# Estimates from a network trained on simulations (not simulated directly)

Within ML-r2SCAN, MgAl2Zn2Cu2Se7 in Cm, #8 is found to have a bulk modulus K of 65 GPa.

Lu5Y5Pt8Ga2Sn2Sb8 in I-4 was studied in ML-r2SCAN, where its bulk modulus K equals 101 GPa.

Cs4Cd2PbSn in P4/mbm, #127 was studied in ML-r2SCAN, where its bulk modulus K equals 11.8 GPa.

Within ML-r²SCAN+rVV10, Ca5Sc2Te2Se6 in P41, #76 is found to have a bulk modulus K of 51.9 GPa.

Within ML-r²SCAN+rVV10, Sc4SiC2Sb in P-6m2, #187 is found to have a bulk modulus K of 112 GPa.

Within ML-r2SCAN, ZrNiBr3 in Cmcm is found to have a bulk modulus K of 18.2 GPa.

Within ML-r2SCAN, V2O5 in Fdd2, #43 is found to have a bulk modulus K of 13.5 GPa.

Sb2Pd3Pb2O11 in Cmmm, #65 was studied in ML-r2SCAN, where its bulk modulus K equals 156 GPa.

YMnGa3Ge in I4mm, #107 was studied in ML-r2SCAN, where its bulk modulus K equals 75 GPa.

Within ML-r²SCAN+rVV10, Si6Sb6P6Os2Ru5 in P21/c is found to have a bulk modulus K of 163 GPa.

Pd2Ni2In in P4/mbm, #127 was studied in ML-r2SCAN, where its bulk modulus K equals 165 GPa.

CuPtAuClF8 in P-1, #2 was studied in ML-r²SCAN+U, where its bulk modulus K equals 31.1 GPa.

Within ML-r²SCAN+rVV10, Cu2AlBSe4 in I-4, #82 is found to have a bulk modulus K of 88 GPa.

Within ML-r2SCAN, Sc2LuO4 in P-3 is found to have a bulk modulus K of 164 GPa.

Ca5TbGe3 in Imm2, #44 was studied in ML-r2SCAN, where its bulk modulus K equals 40.6 GPa.

Within ML-r²SCAN+rVV10, CaCr2Se4 in P43212, #96 is found to have a bulk modulus K of 61 GPa.